Surrogate-model predictions

RbGeI3(100) with a Co2FeAl(110) overlayer | ML-estimated r²SCAN+rVV10 (remark: this method failed a lab check: work of separation) | work of separation: 1.49 J/m²